Values estimated by a neural network for possibly hypothetical materials (not first-principles results)

Calculations on Sr<sub>2</sub>P<sub>7</sub>I [P2<sub>1</sub>/m] with ML-r2SCAN+rVV10 yield a high-frequency edge of the phonon DOS of 482 cm⁻¹. Calculations on VFeCa4 [P4/mmm] with ML-r²SCAN yield a reflectance (λ = 650 nm) of 59.4 %. Calculations on MnSi2N4 [R3m] with ML-DD-r2SCANH with spin-orbit coupling yield a minimum direct energy gap less the fundamental gap with the dielectric-dependent hybrid DD-r²SCANH of 0.108 eV. With ML-r²SCAN, we obtain for Al<sub>7</sub>Sc<sub>2</sub>LiSi<sub>2</sub>C<sub>9</sub> [P-6m2] an atomic volume of 11.3 Å³/atom. Calculations on Y<sub>2</sub>Cl<sub>3</sub> [C2/m] with ML-r2SCAN+rVV10 yield a lateral contraction ratio ν of 0.236. With ML-r²SCAN, we obtain for PtAl<sub>2</sub>AgO<sub>6</sub> [R3] a root-mean-square Fermi velocity of 1.12 ×10⁵ m/s. Calculations on Fe3Rh4 [C2] with ML-r²SCAN yield a maximum Drude plasma frequency of 3.95 eV. With ML-r2SCAN shifted to the HSE06 gap, we obtain for TiCuTeO<sub>6</sub> [C2/c] a birefringence in the long-wavelength limit of 0.162. Calculations on MoZn<sub>3</sub>N<sub>4</sub> [I-42m] with ML-r2SCAN shifted to the HSE06 gap yield an estimated energy difference ΔE (absorption onset minus band gap) of 0.352 eV. Calculations on a film of CuS(0001) on Co<sub>2</sub>AlSi<sub>2</sub>(0001) with ML-r2SCAN+rVV10 yield a junction contact potential of -1.36 eV. With ML-r2SCAN+rVV10, we obtain for Mn<sub>2</sub>Cl<sub>3</sub> [C2/m] an estimated V(dE_g/dV) of 1.36 eV. With ML-r²SCAN, we obtain for ZnCaO<sub>2</sub> [P3<sub>1</sub>21] a Fröhlich coupling constant α for holes of 6.4.